Estimates, from a fitted model

Columns: ML-estimated elastic constant C13 [GPa]; ML-estimated formation enthalpy [eV atom⁻¹]
Lu0.6Sc0.4 is 27 -0.12
TeO2F2 is 9 -1.4
NiGa2 is 90 -0.34
K3Cr2Cl9 is 11 -1.8
Nb0.916B1.2C0.8 is 180 -0.64
magnesium fluorotitanate is 24 -3.7
Pr0.95Gd0.05 is 16 -0.06
CsLi2BiMo2O9 is 30 -2.0